tetragonal ScHf2InC in #123 / ML-r²SCAN / ωp 3.69 eV
tetragonal Mn5Tl6Ag4Br12Cl8 in #87 / ML-r2SCAN+U+rVV10 / me* 1.00 mₑ
tetragonal zirconium dicarbonate in #137 / ML-r2SCAN+rVV10 / formation enthalpy -2.14 eV atom⁻¹
tetragonal Pd2Cu5Ga(201) surface in #123 / ML-r²SCAN / electron work function 4.68 eV
Mo(110) in contact with YF3(001) (β-YF3 type) / ML-r2SCAN+rVV10 (remark: this method failed a lab check) / ideal work of separation (W_sep) 0.93 J m-2
Al2O3–ZrO2–HfO2–La2O3 glass (27.1 mol% Al2O3, 34.7 mol% ZrO2, 26.4 mol% HfO2, 11.8 mol% La2O3) / ML-r2SCAN+rVV10 (remark: a learned potential made the glass) / density ρ 5.73 g cm⁻³
monoclinic Ca2RhGa2 in #12 / ML-r²SCAN / formation enthalpy -0.63 eV atom⁻¹
orthorhombic CaZnP14 in #62 / ML-r²SCAN / direction-averaged phonon thermal conductivity of the isotopically pure crystal at 300 K from the Boltzmann transport equation with r2SCAN 2.12 W/(m K)
β-Al1.5In0.5O3/β-Al1.25Ga0.75O3 on β-Al2O3(001) / an ML model of a dielectric-dependent hybrid + SOC (remark: this method failed a lab check) / ΔEv (β-Al1.5In0.5O3 relative to β-Al1.25Ga0.75O3) 0.09 eV
Ag3PO4(110) [P-43n] deposited on AlAs(110) [F-43m] / ML-r2SCAN+rVV10 (remark: this method failed a lab check) / separation work 1.61 J m-2
amorphous Al0.8Er0.2O1.5–Si interface / ML-r2SCAN with hybrid band edges (remark: a learned potential made the glass; this method failed a lab check; 4f levels left out) / conduction-edge offset (barrier for electrons) 1.62 eV
In0.25Al0.625Ga0.125As/InAs1−xPx (x = 0.9375) heterojunction on AlP(110) / ML-HSE06 + SOC (remark: this method failed a lab check) / ΔEc (InAs0.0625P0.9375 relative to In0.25Al0.625Ga0.125As) -0.21 eV